Rough figures, taken from calculations and perturbed at random

[approximate HSE06] rhombohedral LaAlO3, N on the O sublattice in the first coordination shell of Sr substituting for La: binding energy for N_O(-1) + Sr_La(-1) → N_O–Sr_La(-2) = -0.16 eV
[approximate HSE06] baddeleyite-type HfO2, Mg substituting for Hf directly beside the Mg-on-Hf substitution (remark: the host may rearrange around Mg_Hf–Mg_Hf(0)): E_B (neutral) = 1 eV